None of the values below was calculated or measured; each is a machine-learned estimate of what the named method would yield. Some random noise has been added.

In the case of C substituting for Si at the Si(001) face beneath a layer of Ta2AlC (MAX phase) (remark: an idealized interface), the interfacial segregation energy from surrogate r2SCAN is -1.1 eV.
The value we adopt for the surrogate HSE06 complex binding energy (sum of the two neutral formation energies minus that of the neutral pair) of P at a site normally held by As with Li occupying one Al site as its nearest neighbour in AlAs is 0.4 eV.
Density functional theory with surrogate r2SCAN puts the relaxed work of separation for the CuPd(110)/Mo2N(001) (anti-anatase structure) boundary decorated with 13.9 Mn atoms per square nanometre (remark: not checked against measurements) at about 3.8 J/m2.
Within the surrogate HSE06 approximation, the pairing energy (isolated neutral defects minus neutral pair, positive if bound) for the first-neighbour pair formed by Hf on the Al sublattice and the Zn_i defect in α-Al2O3 takes the value 0.0 eV.
